Every entry in this file is a machine-learned estimate of what the listed functional would return, not a calculated or measured result. Some random noise has been added.

For Ag at an interstitial site bound to a vacant site bordered by three P in substitutional positions in silicon, the interstitial detachment energy (cost of moving the added interstitial far from the cluster, all species neutral) at the estimated HSE06 level of theory is 4.25 eV.
We report the estimated r2SCAN+rVV10 separation energy per unit area (after relaxation, impurity kept on the side that minimizes the energy) for the interface between Cr(110) and SiO2(101) (α-cristobalite structure) containing 0.65 ML of F (remark: this method failed a lab check: a work of adhesion's change between two substrates) as 0.5 J/m².
Entry for Nb(110) in contact with Zr-ended CaZrO3(010) (orthorhombic perovskite structure) across an interface containing 7.0e14 Mg atoms per square centimetre (remark: not checked against measurements): estimated r2SCAN work of separation (relaxed separated slabs minus the joined interface, per unit area, with the impurity on its preferred side) = 1.32 J/m2.
The table lists the estimated r2SCAN segregation energy (minimum dopant energy over interface sites minus its energy within the semiconductor) for ZrW2 on Si(110) with H at an interstitial site at the interface (remark: an idealized interface) as -1.2 eV.
Q: What is the estimated r2SCAN segregation energy (energy change on moving the dopant from inside the semiconductor to its most stable interface site) for the F interstitial at the interface of RhSi on SiGe(001) (remark: an idealized interface)? A: -0.8 eV.
The estimated HSE06 functional places the pairing energy (isolated neutral defects minus neutral pair, positive if bound) for the nearest-neighbour configuration of a single Ti interstitial and a single C interstitial in HfSiO4 at about 5.1 eV.
The short answer is that the estimated HSE06 pairing energy (isolated neutral defects minus neutral pair, positive if bound) for substitutional S on the Ge site and interstitial Ni on neighbouring sites in SiGe (F-43m) is 1.0 eV.
For SiGe, ordered as zinc blende (the real alloy is random) with a single Fe atom replacing Si sitting right next to interstitial Al, estimated HSE06 gives the neutral-pair binding energy as 2.81 eV.
Next is the nearest-neighbour pair of Se occupying one Si site and Sb on the Si sublattice in SiGe, ordered as zinc blende (the real alloy is random) (remark: all defects neutral), where estimated HSE06 puts the pair binding energy at about 0.45 eV.
For reference, the estimated HSE06 defect-pair binding energy (all species neutral, positive for attraction) for substitutional Ba on the Ge site and O substituting for Ge in adjacent positions in the germanium lattice is 3.1 eV.
Our estimated r2SCAN estimate of the best-site segregation energy for one Zr atom in an interstitial position sitting between the Hf2Ga3 film and the Si(110) surface (remark: an idealized interface) is about -3.7 eV.
